Machine-learning estimates, not calculations

monoclinic Nb6C5(110)/B2 HoRh(111) stack | ML-r2SCAN+rVV10 | work of separation (WoS): 4 J m-2
tetragonal CoPt(001)/orthorhombic Nb2C(100) stack | ML-r2SCAN+rVV10 | work of separation (WoS): 3.8 J m-2